Surrogate-model predictions for real and hypothetical materials (not simulated directly):

Compound  Symmetry  Functional  Remark  Result
Pu2AlCr2In3O16  P-1  ML-r2SCAN and HSE06  -  electronic permittivity 4.44
4H-SiC (0001) with a Zr5Si3 overlayer  -  ML-r2SCAN with HSE06 band edges  this method failed a lab check  electron barrier 0.98 eV
Na4SnOsO6  C2  ML-r²SCAN  -  mean electron effective mass 6.7 electron masses
a-Se-Ge-Y (36 at.% Ge and 16 at.% Y, balance Se)  -  ML-r2SCAN with HSE06's shift  a learned potential made the glass; this method failed a lab check  predicted Tauc gap 1.19 eV
monolayer α-In2Se3 (octahedral In down) on Co(0001)  -  ML-r2SCAN+rVV10 with HSE06 band edges  this method failed a lab check  electron barrier -0.31 eV
NaBeAl2VZn2O9  I-4  ML-r²SCAN  -  predicted band gap 3.40 eV
NaScS2  R-3m  ML-HSE  -  electronic permittivity 5.15
C20H28CuN10O8  I41/acd  ML-r2SCAN+rVV10  -  mean electron effective mass 31 electron masses
KHo2RbTe4  Cmcm  ML-r2SCAN and r2SCAN+rVV10  -  static dielectric constant 13.0
ZnFe5Sn2Pt2O16  P31m  ML-r2SCAN+U  -  predicted band gap 1.10 eV
Zn12Ni9TeIr2  P-3  ML-r²SCAN  -  plasma frequency 3.62 eV
VSe2–1L-h-BN interface  -  ML-r2SCAN+rVV10 with HSE06 band edges  this method failed a lab check  electron barrier 3.90 eV